Machine-learning estimates, not calculations

Task: estimate the ML-r2SCAN meta-GGA result for Zr migration by the vacancy mechanism in BAs (space group F-43m) (zinc-blende, on B's site, paired with a vacancy of B, charge -2).
Answer: migration barrier 3.73 eV

Task: estimate the estimated r2SCAN meta-GGA result for Bi migration by the interstitial mechanism in Ga2O3 (space group C2/m) (β-phase, charge +5).
Answer: migration barrier 1.85 eV

Q: What does ML-HSE06 hybrid DFT give for Ba hopping between interstitial positions in hexagonal SiC (space group P63mc) (4H, +2 charge state)?
A: The migration barrier is 2.32 eV.

Task: estimate the ML-r2SCAN meta-GGA result for Mo migration by the interstitial mechanism in Al2O3 (space group C2/m) (θ-phase, charge 0).
Answer: migration barrier 0.78 eV